* Sc4Pd3Hg (R-3m, rhombohedral): ML-r²SCAN ρλ along the worst axis 10.6 ×10⁻¹⁶ Ω m²